These calculated values have been blurred a little, so none is exact

Compound, Space group, System, Method, "Pairing energy (neutral pair from neutral constituents, energy cost of separating the pair) [eV]"
diamond cubic Si, Fd-3m, S on Si's site next to S on Si's site, approximate DFT-HSE06, 2.3